Predictions of a model fitted to DFT for known or invented materials (not simulated directly):

With ML-r²SCAN, we obtain for Li1 Sc7 Zn8 (Pm3̄m, no. 221) an estimated energy gap of 0.00 eV. With ML-r²SCAN+rVV10 with HSE06 band edges, we obtain for an antimony atom occupying a selenium lattice site (Sb_Se) in Ge1 Se4 Sn3 (Pm, no. 6) (remark: further charges may be stable) a (0/1-) acceptor level above the valence band of 0.03 eV. With ML-r²SCAN, from the Fermi surface, we obtain for Cr1 Ru5 Si4 (C2/m, no. 12) an average Drude plasma frequency of 2.88 eV. With ML-r²SCAN+rVV10, we obtain for Zn–In–Al–O glass (18.8 at.% Zn, 14.9 at.% In, 10.1 at.% Al and 56.2 at.% O) (remark: a learned potential made the glass) a mass density (ρ) of 5.52 g/cc. With ML-r²SCAN+rVV10 with HSE06 band edges, we obtain for hexagonal holmium(101̄0)/cubic aluminum arsenide (110) (remark: this method failed a lab check; 4f levels left out) an n-type Schottky barrier height of 0.67 eV. Calculations on Be1 Ca1 Ga3 O8 Sm1 (C2/c, no. 15) with ML-r²SCAN yield a formation energy from the elements of -2.68 eV per atom. With ML-r²SCAN+rVV10 with HSE06 band edges, we obtain for tetragonal CoPt(001)/hexagonal SrTa₄O₁₁(112̄2) (remark: this method failed a lab check) an n-type Schottky barrier height of 1.19 eV. With ML-r²SCAN+rVV10 with HSE06 band edges, we obtain for the cubic sodium chloride (100)/monoclinic lithium orthotantalate (001) interface, lattice match 2 a valence-band offset (NaCl minus Li₃TaO₄) of -0.10 eV.